# Estimates from a network trained on simulations for possibly hypothetical materials

Formula  Space group  Method  Interband imaginary permittivity ε″ at 0.75 eV
ScZrIrCu  F-43m  ML-r2SCAN meta-GGA  46
ZrTiRhPt  F-43m  ML-r2SCAN meta-GGA  48
La4Co3Ga16  P4/mmm  ML-r2SCAN meta-GGA  38
TiRh4Si  F-43m  ML-r2SCAN meta-GGA  55
Mg6BeSn2  C2/c  ML-r2SCAN meta-GGA  56
Hf2CoN  R-3m  ML-r2SCAN meta-GGA  31
Au6Cd2N  Fm-3m  ML-r2SCAN meta-GGA  45
Sc5Sn2As  I4/mcm  ML-r2SCAN meta-GGA  30
Hf3Ta3Mo10  Immm  ML-r2SCAN meta-GGA  55
MnRh4CoGa2  P4/mmm  ML-r2SCAN meta-GGA  18
RbMg5Sn2Hg2Rh  P-3  ML-r2SCAN meta-GGA  22
MgPtCaAg  P4mm  ML-r2SCAN meta-GGA  37